1. (101)-oriented tetragonal Bi16O25 surface (I-42m): ML-r2SCAN E_surf 0.39 J m⁻²
2. (30-1)-oriented monoclinic Ba2CaSn2N2 surface (P2_1/m): ML-r2SCAN E_surf 0.56 J m⁻²
3. (0001)-oriented hexagonal YFe3 surface (P6_3/mmc): ML-r2SCAN E_surf 1.76 J m⁻²
4. MgO (Pnnm), (010) surface: ML-r2SCAN E_surf 1.29 J m⁻²
5. (210)-oriented triclinic Ta8Sc3Pd2 surface (P-1): ML-r2SCAN E_surf 2.09 J m⁻²
6. (100)-oriented tetragonal MgBeSi2As4 surface (I-4): ML-r2SCAN E_surf 0.85 J m⁻²
7. (151)-oriented orthorhombic YFe surface (Cmcm): ML-r2SCAN E_surf 1.13 J m⁻²
8. (101)-oriented monoclinic FeF6 surface (C2/c): ML-r2SCAN+U E_surf 0.10 J m⁻²
9. (10-14)-oriented rhombohedral TlCu3In6SiTe13 surface (R3): ML-r2SCAN+rVV10 E_surf 0.41 J m⁻²
10. (10-11)-oriented trigonal LuAgS2 surface (P3m1): ML-r2SCAN E_surf 0.53 J m⁻²
11. (210)-oriented tetragonal V5Os4Ge10 surface (P4/mbm): ML-r2SCAN E_surf 1.56 J m⁻²
12. (0001)-oriented hexagonal K2Sc6Se9 surface (P6_3/mcm): ML-r2SCAN+rVV10 E_surf 0.40 J m⁻²